# A fitted model's guesses for possibly hypothetical materials (not simulated directly)

compound; symmetry; case; functional; remark; result
LaPtSnSi; P2_1/m; (001) face; ML-DFT (r2SCAN); -; surface energy 1.05 J/m²
Zn4(P2S6)3; C2/m; N at the S position; ML-r2SCAN+rVV10 with HSE06 band edges; further charges may be stable; transition level above valence band (0/-1) 0.77 eV